# Output of a DFT surrogate for real and hypothetical materials (not first-principles results)

amorphous Si88Ba12 oxynitride with 50% N by ML-r2SCAN (remark: a learned potential made the glass) -> static dielectric constant 7.8
amorphous silicon boron aluminum oxynitride (B/(Si+B+Al) = 0.16, Al/(Si+B+Al) = 0.05, N/(N+O) = 0.72) by ML-r²SCAN+rVV10 (remark: a learned potential made the glass) -> ρ 2.80 g cm⁻³